Ag3 Au1 Ba2 In4 [P-4m2, #115] by ML-r2SCAN meta-GGA => ω$_p$ 4.4 eV
KSc3S4 [R-3m] by ML-r2SCAN meta-GGA => ω$_p$ 3.2 eV
As1 La5 S4 [Immm, #71] by ML-r2SCAN meta-GGA => plasma energy ħω_p (r2SCAN) 4.9 eV
La2Ru4GaSb3 [P-4m2] by ML-r2SCAN meta-GGA => ω$_p$ 3.0 eV
Ni4 Ta2 W3 [I4mm, #107] by ML-r²SCAN, from the Fermi surface => mean free-carrier plasma frequency ω$_{pl}$ 3.4 eV
ordered Ga$_{0.8125}$Al$_{0.1875}$ [P1, #1] by ML-r2SCAN meta-GGA => ω$_p$ 7.9 eV
Ni1 Rh2 V1 [R-3m, #166] by ML-r2SCAN meta-GGA => ω$_p$ 3.8 eV
Ga2 Rh8 V1 [C2/m, #12] by ML-r2SCAN meta-GGA => ω$_p$ 3.0 eV
Au12 Co5 Cu5 Ni1 Pd1 [Pmm2, #25] by ML-r2SCAN meta-GGA => ω$_p$ 4.9 eV
Ca1 La2 Sb1 [R-3m, #166] by ML-r²SCAN+rVV10 => ω$_p$ 1.8 eV
LaTb2Ga2 [P4/mbm] by ML-r2SCAN meta-GGA => ω$_p$ 2.6 eV
Co1 Zn3 [Pmmn, #59] by ML-r2SCAN meta-GGA => ω$_p$ 3.4 eV
Ca2 Ge3 Si2 [C2/m, #12] by ML-r2SCAN meta-GGA => ω$_p$ 3.0 eV
Au8 Co1 [C2/m, #12] by ML-r2SCAN meta-GGA => ω$_p$ 5.2 eV
Cr1 Ni1 Ti2 [P4/mmm, #123] by ML-r2SCAN meta-GGA => ω$_p$ 4.4 eV
Ga1 Si1 Sr3 Zr2 [Imm2, #44] by ML-r2SCAN meta-GGA => ω$_p$ 2.0 eV
Cu4AgAu3 [I4/mmm] by ML-r2SCAN meta-GGA => ω$_p$ 8.0 eV
Ga1 In2 Rh2 [Immm, #71] by ML-r2SCAN meta-GGA => ω$_p$ 5.8 eV
Er3Zr3Sb2 [R32] by ML-r2SCAN meta-GGA => ω$_p$ 2.6 eV
Cu3 La1 Pt2 [Cmmm, #65] by ML-r2SCAN meta-GGA => ω$_p$ 4.4 eV
Ba2 Ga2 Zn3 [C2/m, #12] by ML-r2SCAN meta-GGA => ω$_p$ 3.5 eV
Ga1 In3 La8 Ru4 [I4/mmm, #139] by ML-r2SCAN meta-GGA => ω$_p$ 2.8 eV
Ag11 Co6 La5 [Cmmm, #65] by ML-r2SCAN meta-GGA => ω$_p$ 2.2 eV
P3 Si1 Ti2 [P-4m2, #115] by ML-r2SCAN meta-GGA => ω$_p$ 3.7 eV